# Neural-network predictions for materials that may not exist (not simulated directly)

| Crystal | Method | Band offset VBM(PbZrO₃) − VBM(Ca₄P₂O) [eV] |
|---|---|---|
| PbZrO₃(100) grown on Ca₄P₂O(001), lattice match 2 | ML-r2SCAN+rVV10 with HSE06 band edges | -1.52 |